Approximate values: calculated results with some random noise added.

For a system consisting of the InSe monolayer/TaSe2 interface, the approximate r2SCAN+rVV10 ideal work of separation (unrelaxed) is about 0.21 J/m2.
The approximate r2SCAN+rVV10 number for the ideal work of separation (unrelaxed) of monolayer WSe2 on Ru(11-20) is about 1.72 J/m2.
The predicted work of separation W_sep without relaxation for Ba3Rh in contact with HfSiO4 (remark: a learned potential made the glass), using approximate DFT-r2SCAN, is 2.17 J/m2.
The value we adopt for the approximate r2SCAN+rVV10 ideal work of separation (unrelaxed) of the ZrS2 monolayer/Ta(110) interface (remark: the sheet didn't stay whole) is about 3.65 J/m2.
Approximate r2SCAN+rVV10 predicts the ideal work of separation (unrelaxed) for monolayer SnO on AuAl2(111) (remark: the sheet didn't stay whole) to be 1.2 J/m2.
Result for the α-In2Se3 monolayer (tetrahedral In down)/Nb(110) interface (remark: the sheet didn't stay whole), approximate r2SCAN+rVV10 level, ideal work of separation (unrelaxed): about 4.8 J/m2.
According to approximate DFT-r2SCAN, the work of separation W_sep without relaxation for largely disordered Sr in contact with Al2O3, with 4.5 interfacial O atoms per nm² (remark: a learned potential made the glass) equals about 2.49 J/m2.
The approximate DFT-r2SCAN number for the work of separation W_sep without relaxation of crystalline Hf3NbN4 in contact with Al2O3 (remark: a learned potential made the glass) is 1.2 J/m2.
The table lists the approximate DFT-r2SCAN work of separation W_sep without relaxation for AuGa on amorphous SiO2 (remark: a learned potential made the glass) as 0.33 J/m2.
When crystalline Zr3TaN4 in contact with HfO2, with 4.5 interfacial O atoms per nm² (remark: a learned potential made the glass) is treated with approximate DFT-r2SCAN, the work of separation W_sep without relaxation is 4.92 J/m2.
In the case of crystalline Ir3Zn in contact with HfO2, with 2 interfacial O atoms per nm² (remark: a learned potential made the glass), the work of separation W_sep without relaxation from approximate DFT-r2SCAN is 1.42 J/m2.
For largely disordered SrTa in contact with Al2O3 (remark: a learned potential made the glass), we find the approximate DFT-r2SCAN work of separation W_sep without relaxation to be about 4.14 J/m2.
